Machine-learning estimates, not calculations

When Fm-3m ScS(100) on P6/mmm MgB2(0001) is calculated with estimated r2SCAN+rVV10, the work of separation is 3.09 J/m².
We ran estimated r2SCAN+rVV10 on Zr3Te(110) (I-4) on Pt3Si(10-1) (C2/m) and found that its work of separation is 5.41 J/m².
When LaRh2(100) (Fd-3m) on CaSe(100) (Fm-3m) is calculated with estimated r2SCAN+rVV10 (remark: this method failed a lab check: work of separation), the work of separation is 1.15 J/m².
When YGe(001) (Cmcm) on Ag(111) (Fm-3m) is calculated with estimated r2SCAN+rVV10, the work of separation is 1.65 J/m².
When Fddd TiSi2(001) on R-3m Ba3V2O8(0001) is calculated with estimated r2SCAN+rVV10 (remark: this method failed a lab check: work of separation), the work of separation is 0.67 J/m².
When Cmcm YGe3(010) on Fm-3m YN(100) is calculated with estimated r2SCAN+rVV10 (remark: this method failed a lab check: work of separation), the work of separation is 1.13 J/m².
We ran estimated r2SCAN+rVV10 on CdBr2(0001) (P6_3mc) [4H polytype] on TlCl(110) (Pm-3m) and found that its work of separation is 0.25 J/m².
When SrBi2O4(100) (C2/m) on KTbS2(10-14) (R-3m) is calculated with estimated r2SCAN+rVV10, the work of separation is 0.32 J/m².